Estimated by a model fitted to DFT

## diamond-cubic Ge (Fd-3m), Bi on Ge's site next to interstitial Cu
ML-predicted HSE06 results
binding energy E$_b$ ((Bi$_{Ge}$–Cu$_{i}$)[+2] formed from Bi$_{Ge}$[+1] + Cu$_{i}$[+1], positive if bound): -0.32 eV